Surrogate-model predictions

* alpha-Al2O3 (R-3c), Mn_Al-Sn_Al complex: ML-predicted HSE06 binding energy for Mn_Al(-1) + Sn_Al(0) → Mn_Al–Sn_Al(-1) 0.37 eV